# Output of a DFT surrogate for materials that may not exist

We ran ML-r2SCAN+rVV10 on P63/mmc Zr(10-10) on P63/mmc Ru(10-11) (remark: this method failed a lab check) and found that its work of separation per unit area is 5.28 J/m^2. When Fm-3m TiN(100) on P21/m V2O5(001) is calculated with ML-r2SCAN+rVV10 (remark: this method failed a lab check), the work of separation per unit area is 1.98 J/m^2. We ran ML-r2SCAN+rVV10 on DyH2 (111) on a NaCl (100) substrate (remark: this method failed a lab check) and found that its work of separation per unit area is 0.33 J/m^2. We ran ML-r2SCAN+rVV10 on VRh3 (100) on a bcc W (110) substrate, fit 2 (remark: this method failed a lab check) and found that its work of separation per unit area is 5.98 J/m^2. When GeSe (100) on a SrNb2O6 (010) substrate is calculated with ML-r2SCAN+rVV10 (remark: this method failed a lab check), the work of separation per unit area is 0.46 J/m^2. When HfSiS (001) on a LaOS (201) substrate is calculated with ML-r2SCAN+rVV10 (remark: this method failed a lab check), the work of separation per unit area is 0.68 J/m^2. When R-3m LiPb(01-12) on C2/m TaSb2(10-1) is calculated with ML-r2SCAN+rVV10 (remark: this method failed a lab check), the work of separation per unit area is 1.00 J/m^2. We ran ML-r2SCAN+rVV10 on KCl (110) on a MgO2H2 (0001) substrate (remark: this method failed a lab check) and found that its work of separation per unit area is 0.29 J/m^2. When Xe (100) on a Pt (100) substrate is calculated with ML-r2SCAN+rVV10 (remark: this method failed a lab check), the work of separation per unit area is 0.42 J/m^2. We ran ML-r2SCAN+rVV10 on P63/mmc Ta2GaC(0001) on F-43m BeSe(111)A, fit 3 (remark: this method failed a lab check) and found that its work of separation per unit area is 2.09 J/m^2. When ZnAl2Te4 (100) on a V3Sn (100) substrate is calculated with ML-r2SCAN+rVV10 (remark: this method failed a lab check), the work of separation per unit area is 1.55 J/m^2. We ran ML-r2SCAN+rVV10 on hexagonal GaN (11-20) on a BaSnO3 (110) substrate, fit 2 (remark: this method failed a lab check) and found that its work of separation per unit area is 1.55 J/m^2. When SiSe2 (110) on a BaAu2O4 (100) substrate is calculated with ML-r2SCAN+rVV10 (remark: this method failed a lab check), the work of separation per unit area is 0.69 J/m^2. When CoSi2 (111) on a LaPt2 (111) substrate is calculated with ML-r2SCAN+rVV10 (remark: this method failed a lab check), the work of separation per unit area is 3.18 J/m^2. We ran ML-r2SCAN+rVV10 on cubic SrZrO3 (100) on a BaSrTi2O6 (110) [perovskite (100)] substrate, fit 2 (remark: this method failed a lab check) and found that its work of separation per unit area is 2.99 J/m^2. When Ag2F (10-10) on a rhombohedral GeTe (11-20) substrate is calculated with ML-r2SCAN+rVV10 (remark: this method failed a lab check), the work of separation per unit area is 1.08 J/m^2.